Learned estimates of DFT results for real and hypothetical materials (not simulated directly).

We ran ML-DD-RSH-CAM on a Co dopant on an In site (Co_{In}) in ordered InAs0.75P0.25 (P-43m) (remark: further charges may be stable) and found that its (0/−1) charge transition level above the VBM is 0.12 eV. We ran ML-HSE06 on CdPaGdI2Cl7 (Ima2) and found that its predicted bandgap energy is 3.00 eV. When a (20-3) slab of Th4Ge3N2 (C2/m) is calculated with ML-r2SCAN+rVV10, the specific surface energy is 1.17 J/m². We ran ML-r2SCAN+U on a (10-1) slab of HfNiLa2O6 (P21/c) (from the bulk band edges) and found that its valence band maximum below the vacuum level is 5.76 eV. We ran ML-r2SCAN on ZrPd2GaSi (P4/nmm) and found that its bulk modulus B is 157 GPa. We ran an ML model of a dielectric-dependent hybrid + spin-orbit coupling on the Ba0.5Sr0.5Hf0.25Sn0.75O3/KTaO3 heterojunction on Ba0.5Ca0.5GeO3(001) (remark: this method failed a lab check) and found that its ΔEc (KTaO3 relative to Ba0.5Sr0.5Hf0.25Sn0.75O3) is -1.36 eV. When Ag2Bi2MoF11 (C2/c) is calculated with ML-r2SCAN+U, the CBM effective mass is 1.01 m₀. When a Be dopant on a B site (Be_{B}) in magnesium tetraboride (MgB4) (Pnma) (optimal growth conditions for forming the defect) is calculated with ML-r2SCAN with HSE06 band edges (remark: further charges may be stable), the formation energy for EF in the middle of the band gap is 0.59 eV.